These calculated values have been blurred a little, so none is exact.

Our approximate DFT-r2SCAN estimate of the ΔE_seg (bulk Ge → interface) for substitutional N on Ge or Si sites at the Ge/Si(110) interface (incorporated dose: 1.59x10^14 at/cm2) (remark: another sort of site lies lower) is -0.6 eV.
The value we adopt for the approximate DFT-HSE06 energy to transfer the dopant from the Al0.25Ga0.75As interior to the interface of interfacial Be occupying Al or Ga lattice sites in the Al0.25Ga0.75As/GaAs(001) heterostructure (incorporated dose: 1.56x10^14 at/cm2) is about -0.05 eV.
For interfacial Sc occupying Al or Ga lattice sites in the Al0.5Ga0.5As/GaAs(001) heterostructure (incorporated dose: 1.56x10^14 at/cm2), the energy to transfer the dopant from the GaAs interior to the interface at the approximate DFT-r2SCAN level of theory is about -0.1 eV.
With exchange and correlation described by approximate DFT-r2SCAN, the energy to transfer the dopant from the InP interior to the interface for interfacial Bi occupying As or P lattice sites in the In0.5Al0.5As/InP(001) heterostructure (incorporated dose: 1.43x10^14 at/cm2) is about 0.01 eV.
When interfacial Ge occupying Ga or In lattice sites in the In0.5Ga0.5As/InP(001) heterostructure (incorporated dose: 1.43x10^14 at/cm2) is treated with approximate DFT-HSE06, the energy to transfer the dopant from the In0.5Ga0.5As interior to the interface is about 0.0 eV.
For a system consisting of Li as an interstitial at the interface of Ge on Si0.25Ge0.75(001) (0.79×10¹⁴ per cm²) (remark: the alloy is an ordered stand-in), the approximate DFT-r2SCAN ΔE_seg (bulk Ge → interface) is about -0.01 eV.
Note that the approximate DFT-r2SCAN energy to transfer the dopant from the InP interior to the interface for F_i at the In0.5Al0.5As/InP(001) heterointerface (incorporated dose: 0.72x10^14 at/cm2) is about -0.5 eV.
For the Cu interstitial at the interface between Si0.75Ge0.25 and the Si(110) substrate (incorporated dose: 1.19x10^14 at/cm2) (remark: the alloy is an ordered stand-in), the approximate DFT-r2SCAN energy to transfer the dopant from the Si0.75Ge0.25 interior to the interface is about -0.08 eV.
For Cu_i at the In0.25Ga0.75As/GaAs(001) heterointerface (incorporated dose: 1.56x10^14 at/cm2), we find the approximate DFT-r2SCAN energy to transfer the dopant from the GaAs interior to the interface to be about -0.18 eV.
As for interfacial Be occupying Al or Ga lattice sites in the Al0.25Ga0.75As/GaAs(001) heterostructure (incorporated dose: 0.78x10^14 at/cm2), the energy to transfer the dopant from the GaAs interior to the interface with approximate DFT-r2SCAN comes out at about 0.04 eV.
In the approximate DFT-r2SCAN description of S in place of As or P at the interface of In0.5Al0.5As on InP(001) (0.72×10¹⁴ per cm²), the energy to transfer the dopant from the InP interior to the interface is 0.02 eV.
The predicted energy to transfer the dopant from the GaP interior to the interface for the Na interstitial at the interface between GaP and the Si(001) substrate (incorporated dose: 1.69x10^14 at/cm2), using approximate DFT-r2SCAN, is about -0.22 eV.
Entry for interfacial Mn occupying Ga or In lattice sites in the In0.5Ga0.5As/InP(001) heterostructure (incorporated dose: 1.43x10^14 at/cm2): approximate DFT-r2SCAN energy to transfer the dopant from the In0.5Ga0.5As interior to the interface = about -0.07 eV.
We consider substitutional In on Ge or Si sites at the Ge/Si(001) interface (incorporated dose: 0.84x10^14 at/cm2), for which the approximate DFT-r2SCAN ΔE_seg (bulk Ge → interface) is about 0.09 eV.
Density functional theory with approximate DFT-r2SCAN puts the energy to transfer the dopant from the Si0.75Ge0.25 interior to the interface for Cu as an interstitial at the interface of Si0.75Ge0.25 on Si(110) (1.19×10¹⁴ per cm²) (remark: the alloy is an ordered stand-in) at -0.05 eV.
